- C6H20As3O8P (space group P21): ML-r2SCAN+rVV10 shifted to the HSE06 gap refractive index n (λ = 589 nm) 1.7
- In0.8125Al0.1875As0.5625P0.4375/AlAs0.4375Sb0.5625 on In0.5Al0.5As(001): ML-HSE06 with spin–orbit coupling predicted band gap of the second layer 1.5 eV
- InAlCr2O6 (space group R3): ML-r2SCAN+U Young's modulus E 285 GPa
- HfTl8Bi3As4O20 (space group P-1): ML-HSE06 predicted direct band gap 2.6 eV
- Y2AgAu (space group Fm-3m): ML-r2SCAN interband ε2 averaged over 800–2500 nm 28
- Nb8Si2Bi (space group Pm): ML-r2SCAN hyperbolic spectral bandwidth Δ(ħω) 0.00 eV
- YPd11Al (space group C2/m): ML-r2SCAN R(633 nm) 62 %
- Sn(PO4)F (space group P3): ML-r2SCAN birefringence δ 0.05